Surrogate-model predictions

Task: estimate the ML-estimated HSE06 result for the F_i-Li_i complex in β-Ga2O3.
Answer: binding energy in the neutral charge state 3.7 eV

Q: What does ML-predicted HSE06 give for the nearest-neighbour configuration of the Y_Ga substitutional defect and one Sn atom in place of a host Ga atom in hexagonal GaN?
A: The fixed-charge binding energy for Sn_Ga(+1) + Y_Ga(0) → Sn_Ga–Y_Ga(+1) is -0.03 eV.

Q: What does ML-predicted HSE06 give for the Al_C-Li_i complex in 4H-SiC?
A: The binding energy of the 0 complex is 1.05 eV.

Q: What does surrogate HSE06 give for Ga on Al's site next to interstitial N in α-Al2O3 (R-3c)?
A: The energy lowering upon pairing, Ga_Al(0) + N_i(-1) → Ga_Al–N_i(-1) is 0.12 eV.

Task: estimate the ML-HSE06 result for Al on Hf's site next to Li on Hf's site in monoclinic HfO2 (P21/c).
Answer: stabilization energy of the pair in Al_Hf(-1) + Li_Hf(0) → Al_Hf–Li_Hf(-1) 1.06 eV

Q: What does ML-HSE06 give for interstitial Co next to interstitial F in diamond cubic Si?
A: The binding energy (positive if they attract) (Co_i(+1) + F_i(+1) → Co_i–F_i(+2)) is -0.14 eV.

Q: What does ML-predicted HSE06 give for manganese at an aluminum site beside lutetium in place of one aluminum atom in wurtzite AlN?
A: The binding energy when E_F lies at the valence band's top is 0.09 eV.